{"compound": "Sr(OH)At", "space_group": "Pnma, no. 62", "method": "ML-r²SCAN", "predicted ∂E_g/∂(ln V) [eV]": -3.95}
{"compound": "Li₇SbTe₂", "space_group": "Imm2, no. 44", "method": "ML-r²SCAN", "predicted ∂E_g/∂(ln V) [eV]": 1.23}
{"compound": "NiTi₄(PS₄)₆", "space_group": "R3̄, no. 148", "method": "ML-r2SCAN+U", "predicted ∂E_g/∂(ln V) [eV]": 0.16}
{"compound": "LiBSnO4", "space_group": "R-3", "method": "ML-r²SCAN", "predicted ∂E_g/∂(ln V) [eV]": -3.58}
{"compound": "Ca₂Mg₃Ti₈Zn₃O₂₄", "space_group": "P2₁, no. 4", "method": "ML-r2SCAN+U", "predicted ∂E_g/∂(ln V) [eV]": -0.27}
{"compound": "Ba₄PdO₆", "space_group": "R3̄c, no. 167", "method": "ML-r²SCAN", "predicted ∂E_g/∂(ln V) [eV]": -0.30}
{"compound": "Sr₅OSe₄", "space_group": "I4, no. 79", "method": "ML-r2SCAN+rVV10", "predicted ∂E_g/∂(ln V) [eV]": 2.07}
{"compound": "PbMnO₄", "space_group": "Pnma, no. 62", "method": "ML-r²SCAN", "predicted ∂E_g/∂(ln V) [eV]": -3.16}
{"compound": "BaSrTe4", "space_group": "P4/nbm", "method": "ML-r2SCAN+rVV10", "predicted ∂E_g/∂(ln V) [eV]": 0.86}
{"compound": "CaZn2Ga4S9", "space_group": "Pnnm", "method": "ML-r²SCAN", "predicted ∂E_g/∂(ln V) [eV]": -2.28}
{"compound": "NaAuS₂", "space_group": "Cmcm, no. 63", "method": "ML-r²SCAN", "predicted ∂E_g/∂(ln V) [eV]": 1.91}
{"compound": "SrCaCoF6", "space_group": "P-31c", "method": "ML-r2SCAN+U", "predicted ∂E_g/∂(ln V) [eV]": 0.59}
{"compound": "C₂H₂LiClN₂S₂", "space_group": "P2₁2₁2₁, no. 19", "method": "ML-r2SCAN+rVV10", "predicted ∂E_g/∂(ln V) [eV]": 1.43}
{"compound": "Al₂Se₂S", "space_group": "R3̄m, no. 166", "method": "ML-r2SCAN+rVV10", "predicted ∂E_g/∂(ln V) [eV]": 2.73}
{"compound": "YBiWO6", "space_group": "P-31c", "method": "ML-r²SCAN", "predicted ∂E_g/∂(ln V) [eV]": 4.67}
{"compound": "La₉Ta₂Al₃VS₂₁", "space_group": "C2/c, no. 15", "method": "ML-r²SCAN", "predicted ∂E_g/∂(ln V) [eV]": 0.71}